Compound; Space group; System; Theory; Ionization potential (IP) [eV]
ordered Sn₀.₅Ge₀.₅N; Pna2₁, orthorhombic; (120) surface plane; ML-r2SCAN+U; 4.85